Output of a DFT surrogate

We ran ML-r²SCAN+rVV10 on non-crystalline 60Al2O3·19.2ZrO2·16HfO2·4.8SiO2 (remark: a learned potential made the glass) and found that its formation energy E_f is -3.33 eV/atom.
We ran ML-r2SCAN on AlNb12In3 [#202] and found that its ΔEf is -0.09 eV/atom.
We ran ML-r²SCAN+rVV10 on K2Pd3As2 [#14] and found that its Drude plasma frequency is 2.08 eV.
We ran ML-r²SCAN+U on lithium strontium vanadate [#63] and found that its K0 is 81 GPa.
When Ta2ScCo2Si3 [#63] is calculated with ML-r2SCAN, the K0 is 195 GPa.
When Ho2Be2GeO7 [#113] is calculated with ML-HSE06 (remark: 4f levels left out), the estimated band gap is 6.38 eV.
We ran ML-r2SCAN on Al3In5Ga6 [#229] and found that its average linear thermal expansion coefficient at 300 K is 22.7 ppm/°C.
We ran ML-HSE06 + spin-orbit coupling on Hg0.3125Mg0.6875Se/InAs on InAs(001) (remark: this method failed a lab check) and found that its Ev(Hg0.3125Mg0.6875Se) - Ev(InAs) is -0.95 eV.
We ran ML-r2SCAN on amorphous Ta77Al14Mg9 (remark: a learned potential made the glass) and found that its formation energy E_f is 0.13 eV/atom.
We ran ML-r²SCAN+rVV10 with HSE06 band edges on the single-layer bismuth oxybromide/arsenic(01-12) interface (remark: this method failed a lab check) and found that its Schottky barrier to the conduction band is -0.21 eV.
We ran ML-r²SCAN+rVV10 on the single-layer MoSSe (S side down)/vanadium(110) interface and found that its energy per unit area to separate the interface into unrelaxed slabs is 2.48 J/m².
We ran ML-r²SCAN+rVV10 on Tb6FeGd10 [#2] and found that its ΔEf is 0.05 eV/atom.
We ran ML-r²SCAN+rVV10 with HSE06 band edges on cubic sodium bromide (100) deposited on orthorhombic molybdenum trioxide (100) and found that its Ev(NaBr) - Ev(MoO3) is 2.45 eV.
We ran ML-r2SCAN on a Mg14SbC4N3(111) slab [#73] and found that its ionization potential (IP) is 3.76 eV.
We ran ML-r²SCAN+rVV10 with HSE06 band edges on a cubic gold(111)/rhombohedral ferric oxide (0001) Schottky contact (remark: this method failed a lab check) and found that its Schottky barrier to the conduction band is 1.79 eV.
We ran ML-r²SCAN+rVV10 with HSE06 band edges on P6/mmm YSi2(11-20) on I-42m NiSi3P4(102) (remark: this method failed a lab check) and found that its Schottky barrier to the conduction band is 0.53 eV.
When ThHfZr2TeS11 [#6] is calculated with ML-r²SCAN+rVV10, the ΔEf is -1.44 eV/atom.
We ran ML-r²SCAN and r²SCAN+rVV10 on Cd9Sn2Se3S10 [#4] and found that its ε(0) is 9.2.
When a Tl2SiSe3(01-1) slab [#2] is calculated with ML-r²SCAN+rVV10, the E_surf is 0.23 J/m².
We ran ML-r2SCAN on Hf7Ni2Pd4Pt6 [Cm] and found that its shear modulus is 60 GPa.
When dicalcium germanate [#74] is calculated with ML-r2SCAN, the ε(0) is 10.6.
We ran ML-r²SCAN+rVV10 on BL Zn2In2S5 (remark: this method failed a lab check) and found that its interlayer separation energy is 0.521 J/m².
We ran ML-r2SCAN on lead metatantalate [#12] and found that its average electron effective mass is 1.38 m_e.
We ran ML-r²SCAN+U+rVV10 on chromous iodide [#12] (at 300 K) and found that its kL (no isotope scattering) is 2.15 W/m-K.
When orthorhombic iron diselenide (101) deposited on tetragonal silver aluminum telluride (110) is calculated with ML-r²SCAN+rVV10 with HSE06 band edges, the Ev(FeSe2) - Ev(AgAlTe2) is 0.03 eV.
When germanium diffusing interstitially in CuAlGe [#129] (path: the easiest) is calculated with ML-r²SCAN on a learned potential's paths, the diffusion energy barrier is 0.32 eV.
When CuTl5S8 [#216] is calculated with ML-r2SCAN, the shear modulus is 17.9 GPa.
When non-crystalline 63In2O3·37Sc2O3 is calculated with ML-r²SCAN with HSE06's shift (remark: a learned potential made the glass; this method failed a lab check), the estimated Tauc gap is 3.05 eV.
When Sn2Ge3SiO12 [Cmm2] is calculated with ML-r2SCAN, the ion-clamped dielectric constant (r²SCAN) is 3.94.
We ran ML-r²SCAN+rVV10 on C5H2BrI2N [#62] and found that its average electron effective mass is 3.1 m_e.
When a missing arsenic atom (v_{As}) in Mg2SnSiAs4 [#82] is calculated with ML-HSE06 (remark: further charges may be stable), the (+1/0) defect level above the top of the valence band is 0.79 eV.
We ran ML-r2SCAN on Ag3Ge4S8 [#12] and found that its ΔEf is -0.24 eV/atom.